Al0.375Ga0.625P0.5Sb0.5/InGaP (18.75% In), pseudomorphic on InP(001) was studied in ML-HSE06 + SOC (remark: this method failed a lab check), where its electron barrier from the first layer into the second equals -0.29 eV.